Values estimated by a neural network for known or invented materials (not first-principles results):

ML-HSE06 run on Y2CuMnO5 in Pmn21 finished: electronic part of the relative permittivity (εel) = 4.34
ML-HSE06 run on Al3ZnNi2O8 in Imm2 finished: electronic part of the relative permittivity (εel) = 4.40
ML-r2SCAN run on Mo₃Hf₈Ba₅N₂₁ in P-1 finished: r2SCAN-calculated ε_inf = 7.46
ML-r2SCAN run on SnMg₂Se₃ in R3m finished: r2SCAN-calculated ε_inf = 7.88
ML-HSE06 run on PbGa₂H₄F₁₀ in P2₁/c finished: electronic part of the relative permittivity (εel) = 2.32
ML-r2SCAN run on GaLiTe₂ in Cmc2₁ finished: electronic part of the relative permittivity (εel) = 6.71
ML-r2SCAN run on Ga₃AsSe₃ in Cm finished: electronic part of the relative permittivity (εel) = 8.01
ML-r²SCAN+U and HSE06 run on SnMn₂NiO₆ in P1 finished: electronic part of the relative permittivity (εel) = 5.53
ML-HSE06 run on LiSiGe10Bi3Se15S2 in P-1 finished: electronic part of the relative permittivity (εel) = 10.7
ML-HSE06 run on KLi6RuO6 in R-3m finished: electronic part of the relative permittivity (εel) = 3.64
ML-r2SCAN run on Au₃Hf₉TbO₂₁ in P2₁/c finished: r2SCAN-calculated ε_inf = 4.94
ML-r2SCAN run on Bi₂PbCd₂Si₃O₁₂ in P-1 finished: electronic part of the relative permittivity (εel) = 4.02
ML-r²SCAN and HSE06 run on AgLaO₂ in P6₃/mmc finished: electronic part of the relative permittivity (εel) = 4.03
ML-r²SCANh run on Zn₄O₉As₂ in P2₁/c finished: electronic part of the relative permittivity (εel) = 3.33
ML-r²SCAN and HSE06 run on Sc₂GdRb₃O₆ in P6₃/mcm finished: electronic part of the relative permittivity (εel) = 3.51
ML-r2SCAN run on ZrCe₃Rb₈O₁₂ in P31c finished: r2SCAN-calculated ε_inf = 3.59